Estimates, from a fitted model

Columns: ML-estimated bulk modulus B [GPa]; ML-estimated thermal conductivity [W/(m K)]; ML-estimated Debye temperature [K]; ML-estimated volume per atom [Å³ per atom]
Pt0.5Ni0.5Sb0.57Bi1.35: 92 17.0 188 23.3
Rb2PtBr6: 13.9 0.65 124 31.6
PdTe0.59Bi0.41: 91 12.8 167 21.2
VNb2Mg (Pm-3n): 120 14.0 278 17.69
Ta0.1Ti2.9AlC2: 164 28.5 731 12.80
NiBe2TiMg5O10: 164 3.89 777 9.24
Ga(BrO3)3: 25.8 1.94 262 14.77
Sr2C3: 59 4.76 297 19.22